Surrogate-model predictions

{"compound": "ferroelectric orthorhombic HfO2", "system": "lithium–arsenic complex (Li_{Hf}–As_{O})", "method": "ML-estimated hybrid DFT (HSE06)", "remark": "shallow levels aren't counted", "transition level above valence band (+4/+2) [eV]": 2.02}
{"compound": "Si", "system": "potassium–sulfur complex (K_{i}–S_{Si})", "method": "ML-predicted hybrid DFT (HSE06)", "remark": "shallow levels aren't counted", "transition level above valence band (+2/+1) [eV]": 0.13}
{"compound": "4H-SiC", "space_group": "P63mc", "system": "N on C's site next to Ru on C's site", "method": "ML-predicted hybrid DFT (HSE06)", "remark": "shallow levels aren't counted", "transition level above valence band (+1/0) [eV]": 2.21}
{"compound": "monoclinic ZrO2", "space_group": "P21/c", "system": "Ba on Zr's site next to Nb on Zr's site", "method": "estimated hybrid DFT (HSE06)", "remark": "shallow levels aren't counted", "transition level above valence band (-2/-3) [eV]": 4.86}
{"compound": "quartz (SiO2)", "space_group": "#154", "system": "iron–gallium complex (Fe_{i}–Ga_{O})", "method": "surrogate hybrid DFT (HSE06)", "remark": "shallow levels aren't counted", "transition level above valence band (+4/+3) [eV]": 0.59}
{"compound": "Al1 N1", "system": "tellurium–hafnium complex (Te_{N}–Hf_{Al})", "method": "ML-hybrid DFT (HSE06)", "remark": "shallow levels aren't counted", "transition level above valence band (0/-1) [eV]": 5.38}